# Machine-learning estimates for materials that may not exist

Task: estimate the ML-r2SCAN+rVV10 result for Rb2PoBr2Cl4 [I4/mmm].
Answer: electron effective mass 0.55 m_e

Q: What does ML-HSE06 + SOC give for a GaAs0.625P0.375/Si0.34375Ge0.65625 heterostructure (substrate: GaAs(001)) (remark: this method failed a lab check)?
A: The electron barrier from the first layer into the second is -0.27 eV.

Q: What does ML-r²SCAN give for minrecordite CaZn(CO3)2(10-14) (from the bulk band edges)?
A: The ionization potential is 6.80 eV.

Q: What does ML-r2SCAN+rVV10 give for amorphous titanium zinc oxide (Ti0.78Zn0.22O1.78) (remark: a learned potential made the glass)?
A: The formation energy is -3.03 eV/atom.

Task: estimate the ML-r²SCAN result for GdGa7O12 [P1].
Answer: shear modulus 71 GPa

Task: estimate the ML-r²SCAN result for a-IGTO (Ga:Sn:In = 42:35:23) (remark: a learned potential made the glass).
Answer: static dielectric constant 13.9

Q: What does ML-r²SCAN give for SiP2Se4 [P-3m1]?
A: The bulk modulus is 26.0 GPa.

Q: What does ML-r²SCAN give for NaTaN2 [P-62m]?
A: The electron effective mass is 0.71 m_e.

Task: estimate the ML-r2SCAN+rVV10 result for an isolated Al solute atom in Bi [R-3m].
Answer: heat of solution from its element 0.83 eV

Q: What does ML-HSE give for SrSiAs2 [C2/c]?
A: The estimated band gap is 1.43 eV.

Task: estimate the ML-HSE06 + SOC result for Zn0.4375Cd0.5625S/GaAs0.5625Sb0.4375 on MgS0.9375Te0.0625(001) (remark: this method failed a lab check).
Answer: electron barrier from the first layer into the second 0.35 eV

Q: What does ML-r²SCAN give for Ag2Ga2TeSe3 [C2]?
A: The mean lattice thermal conductivity with one isotope of each element at 300 K by the Boltzmann equation in r2SCAN is 0.71 W/(m K).

Task: estimate the ML-r2SCAN+rVV10 result for monolayer MoSe2 supported on Tl (0001).
Answer: unrelaxed work of separation 0.48 J/m²

Task: estimate the ML-r2SCAN+U and HSE06 result for BaSrCrSnO6 [F-43m].
Answer: static dielectric constant 34.9

Task: estimate the ML-HSE result for amorphous aluminum lanthanum silicon oxide (La/(Al+La+Si) = 0.35, Si/(Al+La+Si) = 0.09) (remark: a learned potential made the glass).
Answer: estimated gap with tail states 5.33 eV

Q: What does ML-HSE give for Nb-site Cr in La2NbVO6 [P21/c] (remark: further charges may be stable)?
A: The transition level above valence band (0/-1) is 0.62 eV.

Task: estimate the ML-r2SCAN+rVV10 result for the W2C (111) (ζ-Fe2N structure)–Hf (0001) interface (remark: this method failed a lab check).
Answer: work of separation 4.53 J/m²

Q: What does ML-r2SCAN+rVV10 give for Ba6N3Br2I [P-3m1]?
A: The hole mass is 2.34 m_e.

Q: What does ML-HSE give for the N vacancy in InLaN2 [I-42d] (remark: further charges may be stable)?
A: The transition level above valence band (+1/0) is 1.88 eV.

Q: What does an ML model of the study of a defect (r2SCAN, against HSE06's band edges) give for Ni on Ti's site in BaTiO3 [P4mm] (remark: further charges may be stable)?
A: The defect's formation energy in mid-gap, under the growth that favours it is 0.06 eV.

Q: What does ML-r2SCAN+rVV10 give for a-Ag-Sb-S-Se (23 at.% Sb, 17 at.% S and 9 at.% Se, balance Ag) (remark: a learned potential made the glass)?
A: The density is 7.30 g/cm³.

Q: What does ML-r²SCAN give for amorphous strontium silicon magnesium oxide (Si/(Sr+Si+Mg) = 0.35, Mg/(Sr+Si+Mg) = 0.21) (remark: a learned potential made the glass)?
A: The formation energy is -3.13 eV/atom.

Task: estimate the ML-r2SCAN+rVV10 with HSE06 band edges result for monolayer BiOBr on Rh(111) (remark: this method failed a lab check).
Answer: electron barrier -0.33 eV

Q: What does ML-r²SCAN give for La6Fe2In [Immm]?
A: The estimated band gap is 0.00 eV.